Compound & Method & Remark & Barrier height Φ_Bn [eV] \\
\hline
Zn (10-10)/1L-MoSe2 & ML-r2SCAN+rVV10 with HSE06 band edges & this method failed a lab check & 0.71 \\
monolayer HfSe2 on Cd(0001) & ML-r2SCAN+rVV10 with HSE06 band edges & this method failed a lab check & 0.18 \\
ZrC (100)/1L-ZrNCl & ML-r2SCAN+rVV10 with HSE06 band edges & this method failed a lab check & 0.05 \\
Cu (100)/1L-BiOBr & ML-r2SCAN+rVV10 with HSE06 band edges & this method failed a lab check & -0.51 \\
NiTe2/1L-GaSe & ML-r2SCAN+rVV10 with HSE06 band edges & this method failed a lab check & 1.18 \\
monolayer MoSSe (Se side down) on Ga(010) & ML-r2SCAN+rVV10 with HSE06 band edges & this method failed a lab check & 0.92 \\
monolayer MoSSe (Se side down) on Ni(100) & ML-r2SCAN+rVV10 with HSE06 band edges & this method failed a lab check & 0.94 \\
Ni (111)/1L-WS2 & ML-r2SCAN+rVV10 with HSE06 band edges & this method failed a lab check & 0.82 \\
TaSe2/1L-SnS & ML-r2SCAN+rVV10 with HSE06 band edges & this method failed a lab check & 1.90 \\
Td-MoTe2/1L-Bi2Te3 & ML-r2SCAN+rVV10 with HSE06 band edges & this method failed a lab check & -0.20 \\
RuO2 (110)/1L-MoSe2 & ML-r2SCAN+rVV10 with HSE06 band edges & this method failed a lab check & 1.40 \\
monolayer BiOI on TaSe2 & ML-r2SCAN+rVV10 with HSE06 band edges & this method failed a lab check & 0.76 \\
Ni (100)/1L-MoSSe (S side down) & ML-r2SCAN+rVV10 with HSE06 band edges & this method failed a lab check & 0.68 \\
monolayer phosphorene on Os(10-10) & ML-r2SCAN+rVV10 with HSE06 band edges & this method failed a lab check & 0.59 \\
Al (111)/1L-PtSe2 & ML-r2SCAN+rVV10 with HSE06 band edges & this method failed a lab check & 0.83 \\
monolayer α-In2Se3 (octahedral In down) on NbC(100) & ML-r2SCAN+rVV10 with HSE06 band edges & this method failed a lab check & -0.53 \\